Properties predicted by machine learning for materials that may not exist (not first-principles results).

compound	symmetry	method	remark	result
ordered AuIn₀.₅Al₀.₅Bi₂	I222	ML-r²SCAN	-	estimated VBM–CBM gap 0.00 eV
HfO₂ (111̄) [P2₁/c]/SrN₂O₆ (100) [Pa3̄]	-	ML-r²SCAN+rVV10	this method failed a lab check	interfacial work of separation 0.72 J/m²